monoclinic Ba₂CuPt [P2₁/m] was studied in ML-DFT (r2SCAN) (remark: probably metallic, and in good metals electrons carry most of the heat), where its minimum lattice contribution to the thermal conductivity equals 0.303 W/m·K.

Within ML-DFT (r2SCAN), tetragonal Ta₆NbAlMo₁₀ [P4/mmm] (remark: probably metallic, and in good metals electrons carry most of the heat) is found to have a minimum lattice contribution to the thermal conductivity of 0.92 W/m·K.

Within ML-DFT (r2SCAN), monoclinic MgCdBe₂S₄ [Pc] is found to have a minimum lattice contribution to the thermal conductivity of 1.02 W/m·K.

Within ML-DFT (r2SCAN), Y2PtSi2 [C2/m] (remark: probably metallic, and in good metals electrons carry most of the heat) is found to have a minimum lattice contribution to the thermal conductivity of 0.85 W/m·K.

Within ML-DFT (r2SCAN), orthorhombic Ti₂GeIn₃ [C222₁] (remark: probably metallic, and in good metals electrons carry most of the heat) is found to have a minimum lattice contribution to the thermal conductivity of 0.809 W/m·K.

Within ML-r2SCAN+rVV10, orthorhombic Ba₄P₃F [Cmmm] is found to have a minimum lattice contribution to the thermal conductivity of 0.472 W/m·K.

Within ML-r2SCAN+U, tetragonal GaCuTcO₆ [P4₂nm] is found to have a minimum lattice contribution to the thermal conductivity of 1.60 W/m·K.

Within ML-DFT (r2SCAN), cubic Y₁₂ZnNb₆ [Im-3] (remark: probably metallic, and in good metals electrons carry most of the heat) is found to have a minimum lattice contribution to the thermal conductivity of 0.509 W/m·K.

hexagonal CuHfO₂ [P6₃/mmc] was studied in ML-DFT (r2SCAN), where its minimum lattice contribution to the thermal conductivity equals 0.98 W/m·K.

Cr2NiIr [Pmm2] was studied in ML-DFT (r2SCAN) (remark: probably metallic, and in good metals electrons carry most of the heat), where its minimum lattice contribution to the thermal conductivity equals 1.15 W/m·K.

Ni10Al6O [P-31m] was studied in ML-DFT (r2SCAN) (remark: probably metallic, and in good metals electrons carry most of the heat), where its minimum lattice contribution to the thermal conductivity equals 1.47 W/m·K.

Within ML-DFT (r2SCAN), V6Co16Si7 [Fm-3m] (remark: probably metallic, and in good metals electrons carry most of the heat) is found to have a minimum lattice contribution to the thermal conductivity of 1.71 W/m·K.

hexagonal NbIrZn [P-62m] was studied in ML-DFT (r2SCAN) (remark: probably metallic, and in good metals electrons carry most of the heat), where its minimum lattice contribution to the thermal conductivity equals 0.90 W/m·K.

Within ML-r2SCAN+U, trigonal BiFeV₂O₈ [P-3m1] is found to have a minimum lattice contribution to the thermal conductivity of 1.03 W/m·K.

Within ML-DFT (r2SCAN), SrCaZn2 [Fm-3m] (remark: probably metallic, and in good metals electrons carry most of the heat) is found to have a minimum lattice contribution to the thermal conductivity of 0.511 W/m·K.

triclinic Zr₄H₁₂VKO₁₂Sr [P1] was studied in ML-r2SCAN+rVV10, where its minimum lattice contribution to the thermal conductivity equals 1.33 W/m·K.

Within ML-DFT (r2SCAN), Y2RhZn [Amm2] (remark: probably metallic, and in good metals electrons carry most of the heat) is found to have a minimum lattice contribution to the thermal conductivity of 0.557 W/m·K.

monoclinic C₁₀H₁₈CoFe₂O₈ [P2₁/c] was studied in ML-r2SCAN+rVV10, where its minimum lattice contribution to the thermal conductivity equals 1.34 W/m·K.

monoclinic CaSc₅Ga₆ [C2/m] was studied in ML-DFT (r2SCAN) (remark: probably metallic, and in good metals electrons carry most of the heat), where its minimum lattice contribution to the thermal conductivity equals 0.782 W/m·K.

Within ML-DFT (r2SCAN), orthorhombic GaAs₄P₅ [Imm2] is found to have a minimum lattice contribution to the thermal conductivity of 0.653 W/m·K.

CrIrPt [Imm2] was studied in ML-DFT (r2SCAN) (remark: probably metallic, and in good metals electrons carry most of the heat), where its minimum lattice contribution to the thermal conductivity equals 1.02 W/m·K.

Dy4CoAsS4 [I-43m] was studied in ML-DFT (r2SCAN), where its minimum lattice contribution to the thermal conductivity equals 0.734 W/m·K.

tetragonal SrCa₄ScZn₉Ni₂ [I-4m2] was studied in ML-DFT (r2SCAN) (remark: probably metallic, and in good metals electrons carry most of the heat), where its minimum lattice contribution to the thermal conductivity equals 0.637 W/m·K.

Within ML-DFT (r2SCAN), hexagonal Sc₃NiAl₃Sn₂ [P-62m] (remark: probably metallic, and in good metals electrons carry most of the heat) is found to have a minimum lattice contribution to the thermal conductivity of 0.97 W/m·K.

monoclinic NbW₄ [C2/m] was studied in ML-DFT (r2SCAN) (remark: probably metallic, and in good metals electrons carry most of the heat), where its minimum lattice contribution to the thermal conductivity equals 0.94 W/m·K.

Within ML-DFT (r2SCAN), trigonal TlCuZnP₂ [P3m1] (remark: probably metallic, and in good metals electrons carry most of the heat) is found to have a minimum lattice contribution to the thermal conductivity of 0.602 W/m·K.

Within ML-DFT (r2SCAN), tetragonal W₂RhCo₉ [P4/mmm] (remark: probably metallic, and in good metals electrons carry most of the heat) is found to have a minimum lattice contribution to the thermal conductivity of 1.29 W/m·K.

Within ML-DFT (r2SCAN), V3CrO9 [Cc] is found to have a minimum lattice contribution to the thermal conductivity of 1.10 W/m·K.

Ba5Li3In2Ag7Pd6 [Pm] was studied in ML-DFT (r2SCAN) (remark: probably metallic, and in good metals electrons carry most of the heat), where its minimum lattice contribution to the thermal conductivity equals 0.417 W/m·K.

orthorhombic CaIn₅Co₃Pd₂Rh [Cmcm] was studied in ML-DFT (r2SCAN) (remark: probably metallic, and in good metals electrons carry most of the heat), where its minimum lattice contribution to the thermal conductivity equals 0.702 W/m·K.

Mg2In3B2 [P-1] was studied in ML-DFT (r2SCAN) (remark: probably metallic, and in good metals electrons carry most of the heat), where its minimum lattice contribution to the thermal conductivity equals 0.691 W/m·K.

Within ML-DFT (r2SCAN), monoclinic RhSbP [P2₁/c] is found to have a minimum lattice contribution to the thermal conductivity of 1.03 W/m·K.